Predictions of a model fitted to DFT for known or invented materials (not calculations).

With ML-HSE, we obtain for a Zr-on-K substitution (Zr_K) in K2WO4 (potassium orthotungstate) [C2/m] (remark: further charges may be stable) a trap level Et − Ev (+/0) of 5.16 eV.

With ML-r²SCAN, we obtain for the (010) surface of ScGaS3 [Pnma] an ionisation energy of 6.74 eV.

Calculations on a neutral vacant Ir site (Va_Ir) in Ir3Sr2O9 [I23] (Ir-rich chemical potentials) with ML-r²SCAN yield a defect formation energy of 3.97 eV.

Calculations on Ge vacancy hopping in AlGe4 [Pmma] (path: the easiest) with ML-r2SCAN on a learned potential's paths yield a migration energy of 0.30 eV.

With ML-r²SCAN, we obtain for GaAs(100) contacted by WGe2 an interfacial energy of 1.34 J/m^2.

With ML-r2SCAN+rVV10, we obtain for Hg2TeSe [R3m] (remark: without LO-TO splitting) a highest optical phonon frequency at Γ of 159 1/cm.

Calculations on an Y3Zr gate on amorphous ZrO2, with 4.5 interfacial O atoms per nm² with ML-r²SCAN (remark: a learned potential made the glass; this method failed a lab check) yield an effective metal work function of 3.50 eV.

With ML-r2SCAN+rVV10, we obtain for orthorhombic ZrSi(010)/cubic InP(111)A, lattice match 2 (remark: this method failed a lab check) a work of interfacial separation of 1.73 J/m^2.

With ML-r²SCAN, we obtain for Bi2MgSb4Te10 [P21] a ΔHf of -0.25 eV atom⁻¹.

Calculations on Bi3GaTe6 [P31m] (at 300 K) with ML-r2SCAN+rVV10 yield an isotopically pure lattice thermal conductivity of 0.93 W/m-K.

Calculations on AlN(0001) contacted by Rh3Te2 with ML-r2SCAN with HSE06 band edges (remark: this method failed a lab check) yield a Schottky barrier height for electrons of 2.19 eV.

Calculations on the (100) surface of Mg17Mn3V5O25 [Cm] (from the bulk band edges) with ML-HSE yield an ionisation energy of 3.09 eV.

With ML-r2SCAN+rVV10, we obtain for the (30-1) surface of Cu2MgSnSe4 [Pm] a surface energy per unit area of 0.47 J/m^2.

With ML-r²SCAN, we obtain for C13H9N5O2 [P-1] a hole mass of 6.9 m_e.

With ML-r2SCAN+rVV10, we obtain for rhombohedral Al2O3(0001)/cubic Cu3NbS4(100) (remark: this method failed a lab check) a work of interfacial separation of 1.06 J/m^2.

Calculations on Y2Rb2GeS6 [C2/m] with ML-r2SCAN+rVV10 yield an electron effective mass of 0.77 m_e.